Estimates, from a fitted model

Columns: ML-estimated band gap [eV]; ML-estimated thermal conductivity [W/(m K)]
Na2CuSb0.94In0.06S3 (P2_1/c, monoclinic) is 1.84, 0.72
K4Ge0.3Sn0.7Se4 is 2.27, 0.71
Nd3Al2P3O15 is 6.94, 2.5
NbBi3S5 is 0.71, 1.2
ZnCoMo3O8 (P6_3mc, hexagonal) is 1.45, 4.2
KSc0.5Sb0.5Se2O6 is 4.35, 1.4
AgBi3(ClO2)2 is 2.50, 0.77
YBTeO6 (P-31c, trigonal) is 4.61, 7.0